# Estimates from a network trained on simulations for known or invented materials (not calculations)

Within ML-r²SCAN with HSE06 band edges, Ca vacancy in BaCa3SiN4 (space group I41/a) (in the growth that favours it most) (remark: further charges may be stable) is found to have a defect formation energy E^f for a mid-gap Fermi level of 2.50 eV. Within ML-r²SCAN with HSE06 band edges, Pd_Cl in Suzuki phase Na6CdCl8 (in the growth that favours it most) (remark: further charges may be stable) is found to have a defect formation energy E^f for a mid-gap Fermi level of 2.22 eV. Ir_Si in zinc metasilicate (ZnSiO3) (space group C2/c) was studied in an ML model of the study of a defect (r²SCAN, against HSE06's band edges) (remark: further charges may be stable), where its mid-gap defect formation energy in the most favourable chemical-potential limit equals 2.58 eV. Within an ML model of the study of a defect (r²SCAN, against HSE06's band edges), H_i in ordered Ga1.5Al0.5O3 (space group R3) (remark: further charges may be stable) is found to have a mid-gap defect formation energy in the most favourable chemical-potential limit of 0.80 eV. Within ML-r²SCAN with HSE06 band edges, O on S's site in Cu2HgIn2S5 (space group Cm) (in the growth that favours it most) (remark: further charges may be stable) is found to have a defect formation energy E^f for a mid-gap Fermi level of 0.80 eV. Within ML-r²SCAN+rVV10 with HSE06 band edges, Ag on As's site in AgAsS2 (space group Cc) (in the growth that favours it most) (remark: further charges may be stable) is found to have a defect formation energy E^f for a mid-gap Fermi level of 0.60 eV. Within an ML model of the study of a defect (r²SCAN, against HSE06's band edges), N_O in Ca4Ta6O19 (space group I23) (remark: further charges may be stable) is found to have a mid-gap defect formation energy in the most favourable chemical-potential limit of 1.87 eV. Within ML-r²SCAN with HSE06 band edges, Ag_Zn in Mg2ZnSeS2 (space group Cmc21) (in the growth that favours it most) (remark: further charges may be stable) is found to have a defect formation energy E^f for a mid-gap Fermi level of 0.48 eV.